Predictions of a model fitted to DFT for real and hypothetical materials:

[ML-r²SCAN with HSE06 band edges] stillwellite-type lanthanum borogermanate (P3_1, No. 144), O vacancy, in the growth that favours it most (remark: further charges may be stable): E_form (EF at midgap) = 1.42 eV
[ML-r²SCAN with HSE06 band edges] lead zirconate (Pbam, No. 55), P at the O position, in the growth that favours it most (remark: further charges may be stable): E_form (EF at midgap) = 4.88 eV
[ML-r²SCAN+rVV10 with HSE06 band edges] MgCd3O4 (P-43m), interstitial O, in the growth that favours it most (remark: further charges may be stable): E_form (EF at midgap) = 2.58 eV
[ML-r²SCAN with HSE06 band edges] ZnTa2O6 (Pbcn), Ti on Ta's site, in the growth that favours it most (remark: further charges may be stable): E_form (EF at midgap) = 0.26 eV
[ML-r²SCAN+rVV10 with HSE06 band edges] Rb6Nb3Ag3Se4S8 (Cm), Ti on Nb's site, in the growth that favours it most (remark: further charges may be stable): E_form (EF at midgap) = 0.18 eV
[ML-r²SCAN+rVV10 with HSE06 band edges] Pb3SSe2 (P2/c, No. 13), Se antisite on the S site, in the growth that favours it most (remark: further charges may be stable): E_form (EF at midgap) = -0.05 eV
[ML-r²SCAN+rVV10 with HSE06 band edges] mercury sulfide (F-43m, No. 216), Li at the Hg position, in the growth that favours it most (remark: further charges may be stable): E_form (EF at midgap) = 0.51 eV
[ML-r²SCAN with HSE06 band edges] Al4BaS7 (Pmn2_1, No. 31), H interstitial defect, in the growth that favours it most (remark: further charges may be stable): E_form (EF at midgap) = 1.43 eV
[ML-r²SCAN with HSE06 band edges] Ga7InO12 (P-1, No. 2), F at the O position, in the growth that favours it most (remark: further charges may be stable): E_form (EF at midgap) = -0.86 eV
[ML-r²SCAN with HSE06 band edges] NOSe2Tb3 (C2/m, No. 12), Sm at the Tb position, in the growth that favours it most (remark: further charges may be stable): E_form (EF at midgap) = 0.21 eV
[ML-r²SCAN with HSE06 band edges] GaO3Sc (R32, No. 155), Sc vacancy, in the growth that favours it most (remark: further charges may be stable): E_form (EF at midgap) = 1.78 eV
[ML-r²SCAN with HSE06 band edges] As2CaCdMg (P3m1, No. 156), Ca vacancy, in the growth that favours it most (remark: further charges may be stable): E_form (EF at midgap) = 0.48 eV
[ML-r²SCAN with HSE06 band edges] Zn2Be7S8 (R-3m), Zn vacancy, in the growth that favours it most (remark: further charges may be stable): E_form (EF at midgap) = -0.23 eV
[an ML model of the study of a defect (r²SCAN+rVV10, against HSE06's band edges, with one trapped carrier's self-interaction removed)] K2SnSe2 (P21/c), C on Sn's site (remark: further charges may be stable): mid-gap defect formation energy in the most favourable chemical-potential limit = 3.23 eV
[ML-r²SCAN with HSE06 band edges] lithium metaphosphate (P-1, No. 2), Co at the Li position, in the growth that favours it most (remark: further charges may be stable): E_form (EF at midgap) = 1.19 eV
[ML-r²SCAN with HSE06 band edges] F8Ga3 (I4/mmm, No. 139), H interstitial defect, in the growth that favours it most (remark: further charges may be stable): E_form (EF at midgap) = 0.80 eV
[an ML model of the study of a defect (r²SCAN+rVV10, against HSE06's band edges)] AcH2I (P-3m1, No. 164), Se at the I position (remark: further charges may be stable): mid-gap defect formation energy in the most favourable chemical-potential limit = 2.68 eV
[ML-r²SCAN+rVV10 with HSE06 band edges] Cu2HgSiTe4 (I-42m), Zn on Cu's site, in the growth that favours it most (remark: further charges may be stable): E_form (EF at midgap) = 0.51 eV
[an ML model of the study of a defect (r²SCAN, against HSE06's band edges)] Al2La2O7Sr (I4/mmm, No. 139), Si interstitial defect (remark: further charges may be stable): mid-gap defect formation energy in the most favourable chemical-potential limit = 1.57 eV
[ML-r²SCAN+rVV10 with HSE06 band edges] Ge2Sb17SiTe21 (R3, No. 146), Sb vacancy, in the growth that favours it most (remark: further charges may be stable): E_form (EF at midgap) = -0.09 eV
[an ML model of the study of a defect (r²SCAN, against HSE06's band edges)] indium disilicate (Fd-3m, No. 227), Mo interstitial defect (remark: further charges may be stable): mid-gap defect formation energy in the most favourable chemical-potential limit = 2.37 eV
[ML-r²SCAN with HSE06 band edges] yttrium oxide (Ia-3, No. 206), Al interstitial defect, in the growth that favours it most (remark: further charges may be stable): E_form (EF at midgap) = -0.47 eV
[ML-r²SCAN with HSE06 band edges] GeO6Te2 (P2_1/c, No. 14), Sb at the Ge position, in the growth that favours it most (remark: further charges may be stable): E_form (EF at midgap) = 0.01 eV
[ML-r²SCAN with HSE06 band edges] CuGeSe7Y3 (P6_3, No. 173), Fe at the Ge position, in the growth that favours it most (remark: further charges may be stable): E_form (EF at midgap) = 0.72 eV
[ML-r²SCAN with HSE06 band edges] NO4ScZr2 (Cmcm, No. 63), I at the O position, in the growth that favours it most (remark: further charges may be stable): E_form (EF at midgap) = 1.61 eV
[ML-r²SCAN+rVV10 with HSE06 band edges] GeTe4 (I-42d, No. 122), Te vacancy, in the growth that favours it most (remark: further charges may be stable): E_form (EF at midgap) = 0.89 eV
[ML-r²SCAN with HSE06 band edges] O5Sn2Zn (Cmcm, No. 63), Al at the Zn position, in the growth that favours it most (remark: further charges may be stable): E_form (EF at midgap) = -0.94 eV
[ML-r²SCAN with HSE06 band edges] calcium indium sulfide (Cccm, No. 66), Sn at the In position, in the growth that favours it most (remark: further charges may be stable): E_form (EF at midgap) = 0.23 eV
[an ML model of the study of a defect (r²SCAN+rVV10, against HSE06's band edges)] SeTeZn2 (R3m, No. 160), N at the Se position (remark: further charges may be stable): mid-gap defect formation energy in the most favourable chemical-potential limit = 1.55 eV
[ML-r²SCAN with HSE06 band edges] CuRhO2 (R-3m), interstitial H, in the growth that favours it most (remark: further charges may be stable): E_form (EF at midgap) = 1.55 eV
[ML-r²SCAN with HSE06 band edges] Hf2N2S (Immm), O on N's site, in the growth that favours it most (remark: further charges may be stable): E_form (EF at midgap) = -0.47 eV
[an ML model of the study of a defect (r²SCAN+rVV10, against HSE06's band edges)] ClINbS2 (P-1, No. 2), Ti at the Nb position (remark: further charges may be stable): mid-gap defect formation energy in the most favourable chemical-potential limit = 0.37 eV